* Cs₁₄F₄₅InLu₇Na₇ [C2/m]: ML-r²SCAN high-frequency relative permittivity 2.14